ML-r2SCAN predicts that hexagonal CuCr2ThTe2S4 (P6_3/mmc, No. 194) has a vibrational free energy (50 K) of 33.9 meV/atom. ML-r2SCAN+U predicts that AcLaB2Te2O12 (P312) has a vibrational free energy (50 K) of 85.5 meV/atom. ML-r2SCAN predicts that Mg2CaBN3 (P4/mmm) has a vibrational free energy (50 K) of 81.7 meV/atom. ML-r2SCAN+rVV10 predicts that SnBTe3Pd2S (P21/m) has a vibrational free energy (50 K) of 33.8 meV/atom.